TaN(11-20) (P-62m)/cubic PbS(111) stack by ML-r²SCAN+rVV10 (remark: this method failed a lab check) -> work of separation (WoS) 0.45 J m-2
P-3m1 Ag2BaS2(0001) on I4/mmm Ba3In2O6(001) by ML-r²SCAN+rVV10 (remark: this method failed a lab check) -> work of separation (WoS) 0.86 J m-2